Machine-learning estimates, not calculations

{"formula": "ZrIr3(100) (Pm-3m) on top of Sr3Sn2O7(100) (Cmcm)", "xc": "ML-estimated r2SCAN+rVV10", "remark": "this method failed a lab check: work of separation", "W_sep [J/m²]": 2.28}
{"formula": "ScRh3(111) (Pm-3m) on top of AlPO4(0001) (P3_121)", "xc": "ML-estimated r2SCAN+rVV10", "remark": "this method failed a lab check: work of separation", "W_sep [J/m²]": 1.86}
{"formula": "V2C(110) (Pbcn) on top of Ru(0001) (P6_3/mmc)", "xc": "ML-estimated r2SCAN+rVV10", "W_sep [J/m²]": 5.4}
{"formula": "Ca2AsI(10-14) (R-3m) on top of NaF(100) (Fm-3m)", "xc": "ML-estimated r2SCAN+rVV10", "W_sep [J/m²]": 0.53}
{"formula": "TiB2(10-11) (P6/mmm) on top of La2BiO2(103) (I4/mmm)", "xc": "ML-estimated r2SCAN+rVV10", "W_sep [J/m²]": 1.52}
{"formula": "R-3m Ca2Pt3O8(0001) on P-62m NaO(0001)", "xc": "ML-estimated r2SCAN+rVV10", "W_sep [J/m²]": 1.34}
{"formula": "P63/mmc Re(0001) on P6/mmm YSi2(10-10)", "xc": "ML-estimated r2SCAN+rVV10", "W_sep [J/m²]": 3.7}
{"formula": "Cu(111) (Fm-3m) on top of IrGe(011) (Pnma)", "xc": "ML-estimated r2SCAN+rVV10", "W_sep [J/m²]": 2.81}
{"formula": "TaNi3(100) (Pmmn) on top of HfH2(112) (I4/mmm)", "xc": "ML-estimated r2SCAN+rVV10", "W_sep [J/m²]": 3.61}
{"formula": "Sb2Te3(0001) (R-3m) on top of Li2CeN2(0001) (P-3m1)", "xc": "ML-estimated r2SCAN+rVV10", "W_sep [J/m²]": 0.47}
{"formula": "ZnTiO3(0001) with a Ce(001) overlayer", "xc": "ML-estimated r2SCAN+rVV10", "remark": "this method failed a lab check: a work of adhesion's change between two substrates", "W_sep [J/m²]": 2.39}
{"formula": "Sc2Se3(001) (Fddd) on top of CaCN2(11-20) (R-3m)", "xc": "ML-estimated r2SCAN+rVV10", "W_sep [J/m²]": 0.66}